Approximate values from a learned model (not simulated directly):

1. amorphous Ge16In5Se25S54: ML-r2SCAN (remark: a learned potential made the glass) ε(0) 7.27